Estimated by a model fitted to DFT

wurtzite ZnO, Mg_Zn-Be_i complex | estimated HSE06 | defect-pair binding energy for Mg_Zn(0) + Be_i(+2) → Mg_Zn–Be_i(+2): 0.02 eV